Estimates, from a fitted model

Columns: ML-estimated band gap [eV]; ML-estimated volume per atom [Å³]; ML-estimated incompressibility [GPa]; ML-estimated melting point [K]; ML-estimated formation enthalpy [eV/atom]
GdOSbTe0.03Se1.97: 0.79, 22.6, 59, 1328, -1.70
ZrSiS2.4Te1.6: 1.45, 25.5, 29.7, 1243, -1.02
K3Tl12Sn3Te15Bi: 0.65, 34.0, 18.3, 778, -0.42
Na2Ir0.9Rh0.1O3: 0.38, 11.43, 89, 1217, -1.44
La0.08Y0.92H1.6O0.7: 2.96, 11.54, 81, 1465, -1.78
Co2Re2O7: 0.69, 10.50, 215, 1574, -1.54
In4HgAs4Se: 0.25, 28.0, 56, 1120, -0.29
Ge0.3S0.7: 3.30, 25.2, 16.3, 907, -0.39
RhBe2KO3F2: 2.69, 12.44, 57, 1399, -2.44
VCa3S4: 2.07, 21.2, 67, 2123, -2.10
KSr0.3Eu0.7PS4: 2.25, 25.8, 25.4, 1097, -1.39
TlRb2KSb6Se12: 1.30, 30.4, 21.0, 797, -0.52
EuHgSi0.24Sn0.76S4: 2.15, 24.8, 40.5, 1151, -1.07
Ba2B2Se5: 2.67, 27.3, 26.5, 1106, -1.19
Ca2NiOsS6: 0.38, 18.87, 69, 1288, -1.10
Ba2AlNbO6: 3.85, 12.74, 163, 2244, -3.32
K2Si3PtS8: 2.37, 24.3, 21.5, 975, -1.01
NaCSO: 3.48, 16.85, 21.6, 629, -1.08
Na2SnI5.29Cl0.71 (#225): 1.45, 38.8, 12.1, 590, -0.94
ScBa2SbO5: 3.31, 16.81, 83, 1669, -2.91
RbCeTe0.3S0.7Se: 2.24, 32.8, 35.2, 1589, -2.01
H6GeC2Se: 4.04, 12.90, 7.8, 336, -0.09
BiCuSeCl2: 1.19, 23.1, 41.2, 796, -0.69
V1.6Mn0.4O5: 1.68, 14.08, 56, 1026, -2.21
SnCdAg2Se4: 1.05, 27.4, 45.4, 1084, -0.38
Ni0.75Cd0.25H2O2: 3.48, 8.19, 56, 896, -1.13
Nd0.2Dy1.8GaSe4 (#12): 1.74, 25.8, 58, 1542, -1.69
Sm0.02La0.98H2.9 (Fm-3m): 1.84, 11.34, 68, 1327, -0.61
Ba2AsSO6: 4.58, 16.45, 51, 1309, -2.39
Ge3As3Rh: 0.82, 19.29, 99, 1094, -0.31
Tl2Zn(BaTe3)2: 0.82, 34.7, 25.8, 1011, -0.90
Ge0.19Pb0.81Se: 0.29, 27.9, 47.2, 1136, -0.44